Calculated results with some random noise added

## HfO2 in P21/c, H migration by the interstitial mechanism, monoclinic, charge +1
approximate DFT-HSE06 results
migration barrier in the (1 0 0) plane: 0.31 eV

## silicon, complex formed by arsenic at a substitutional site and platinum at a substitutional site
approximate DFT-HSE06 results
E_bind (neutral pair from neutral constituents, > 0 is attractive): 0.89 eV

## gallium(III) nitride, complex formed by calcium on the gallium site and sulfur on the nitrogen site
approximate DFT-HSE06 results
E(+/0) - E_VBM: 0.12 eV

## ordered ferroelectric HZO, diffusion of interstitial copper, charge state +1
approximate DFT-r2SCAN results
[1 0 0] migration barrier: 1.65 eV